Machine-learning estimates, not calculations

I on O's site next to interstitial N in monoclinic HfO2 (P21/c) was studied in estimated hybrid DFT (HSE06), where its binding energy (positive if they attract) (I_O(-1) + N_i(-3) → I_O–N_i(-4)) equals 0.26 eV.